Estimates, from a fitted model

Columns: ML-estimated static dielectric constant; ML-estimated band gap [eV]; ML-estimated thermal conductivity [W/(cm K)]
Mn3Ru2C3Br3O7: 7.5, 3.00, 0.026
Sr2NdNbO6: 30.7, 3.88, 0.018
PtSe: 14.6, 0.76, 0.11
PbTi0.64Sn0.36O3 (P4mm): 619, 3.42, 0.020
BaNd2FeO5: 24.6, 1.82, 0.017
SiCrO4: 9.1, 2.26, 0.077
Ti0.25Zr0.25Hf0.25Sn0.25O1.98Se0.02: 28.3, 3.32, 0.028
Sr2.85Ba0.15LaNb3O12: 41.6, 4.19, 0.012
Zn4HgO6 (R-3c): 10.8, 2.23, 0.045
CaCo0.7Fe0.3Ti2O6: 58, 1.84, 0.024
YTaTi0.8Si0.2O6: 24.4, 3.72, 0.022
Cu3Ga(SeO3)2O2I: 9.8, 2.44, 0.018
Si3(AsO3)4 (I-43d): 6.7, 5.32, 0.036
NaTa0.52Nb0.48O3: 81, 3.56, 0.026
Pb0.97Ba0.03Se (Fm-3m): 255, 0.27, 0.015
EuClI: 9.0, 3.07, 0.009
La2ZrZnO6: 30.0, 4.63, 0.027
Ag2TeO4 (silver tellurate): 10.1, 2.08, 0.015
Na2Te3P2O15: 9.2, 3.95, 0.032
Sm2B5Cl21: 4.58, 5.83, 0.010
CuTeMoO6: 14.5, 2.62, 0.018
MnCuO3: 14.9, 1.26, 0.048
Ba3Ca6B6P2O23: 10.4, 6.31, 0.018
In2Pt3O9: 12.3, 1.80, 0.13
Ca2HfIrO6: 18.4, 0.79, 0.032
CaW0.8Mo0.2O4: 10.9, 4.39, 0.030
Si3(AuO3)4 (I-43d): 5.8, 2.69, 0.071
Mn3(SO3)3H2O: 7.8, 5.11, 0.020
FeCo2Ru4O11: 16.7, 0.61, 0.055
Sr5Li9NbN8: 15.9, 2.38, 0.025
Ba2CoTi2O7 (P-42_1m): 16.2, 2.63, 0.017
Ce0.99Lu0.01O2: 23.4, 3.24, 0.11